Co3W on an a-Al2O3 substrate by ML-DFT (r2SCAN) (remark: a learned potential made the glass; this method failed a lab check) → effective work function 4.32 eV
amorphous Si0.43C0.11N0.19H0.27 (density 2.137 g/cm³) by ML-r2SCAN+rVV10 (remark: a learned potential made the glass) → formation energy -0.26 eV/atom
BF7O3Pt3S (C2/m), V(F), growth conditions most conducive to defect formation by ML-r2SCAN with HSE06 band edges (remark: further charges may be stable) → formation energy with Fermi level in mid gap 1.27 eV
Cr2AlC(0001)/ZnF2(110) interface by ML-r2SCAN+rVV10 with HSE06 band edges (remark: this method failed a lab check) → electron barrier 1.41 eV
HgxZn1−xTe (x = 0.375)/CdSe1−xTex (x = 0.25), strained to InP (001) by ML-HSE06 + spin-orbit coupling (remark: this method failed a lab check) → hole barrier from the first layer into the second 0.75 eV
BaSrCrAmO6 (C2/c) by ML-r2SCAN+U+rVV10, with HSE06's ε∞ → static dielectric constant 24.6
WIr3Al3Si2 (Cmmm) by ML-DFT (r2SCAN) → formation energy -0.66 eV per atom
Fm-3m NbN(100) on Cm InGa3N4(010) [wurtzite (11-20)] by ML-r2SCAN+rVV10 with HSE06 band edges (remark: this method failed a lab check) → electron barrier 0.19 eV